Surrogate-model predictions for real and hypothetical materials (not calculations):

When SnO2-SrO-Ga2O3-Al2O3 glass (33.5 mol% SrO, 10.1 mol% Ga2O3 and 1.7 mol% Al2O3, balance SnO2) is calculated with ML-r2SCAN with HSE06's shift (remark: a learned potential made the glass; this method failed a lab check), the refractive index at 633 nm is 1.929.

When Hf0.8Zr0.2O2 glass is calculated with ML-r2SCAN with HSE06's shift (remark: a learned potential made the glass; this method failed a lab check), the refractive index at 633 nm is 2.119.

We ran ML-r2SCAN with HSE06's shift on amorphous Zr39Nb22Hf22La17 oxide (remark: a learned potential made the glass; this method failed a lab check) and found that its refractive index at 633 nm is 2.153.

We ran ML-r2SCAN with HSE06's shift on Hf0.58La0.21Zr0.12Al0.09OxNy glass (N/(N+O) = 0.5) (remark: a learned potential made the glass; this method failed a lab check) and found that its refractive index at 633 nm is 2.421.

We ran ML-r2SCAN with HSE06's shift on Zr0.77Al0.14Sr0.09O1.84 glass (remark: a learned potential made the glass; this method failed a lab check) and found that its refractive index at 633 nm is 2.087.

We ran ML-r2SCAN with HSE06's shift on TiO2-GeO2-Nb2O5 glass (41.6 mol% GeO2 and 12.4 mol% Nb2O5, balance TiO2) (remark: a learned potential made the glass; this method failed a lab check) and found that its refractive index at 633 nm is 2.048.

We ran ML-r2SCAN with HSE06's shift on Si0.89Ca0.11OxNy glass (N/(N+O) = 0.07) (remark: a learned potential made the glass; this method failed a lab check) and found that its refractive index at 633 nm is 1.540.

We ran ML-r2SCAN with HSE06's shift on In2O3-ZnO-SiO2 glass (32.2 mol% ZnO and 28 mol% SiO2, balance In2O3) (remark: a learned potential made the glass; this method failed a lab check) and found that its refractive index at 633 nm is 1.958.

When amorphous Ba53Ta47 oxide is calculated with ML-r2SCAN with HSE06's shift (remark: a learned potential made the glass; this method failed a lab check), the refractive index at 633 nm is 1.882.

We ran ML-r2SCAN with HSE06's shift on Ta2O5-doped SiO2 glass (17.6 mol% Ta2O5) (remark: a learned potential made the glass; this method failed a lab check) and found that its refractive index at 633 nm is 1.644.

When In2O3-SiO2 glass (45 mol% SiO2, balance In2O3) is calculated with ML-r2SCAN with HSE06's shift (remark: a learned potential made the glass; this method failed a lab check), the refractive index at 633 nm is 1.915.

When amorphous Sn49Ba38Y13 oxide is calculated with ML-r2SCAN with HSE06's shift (remark: a learned potential made the glass; this method failed a lab check), the refractive index at 633 nm is 1.941.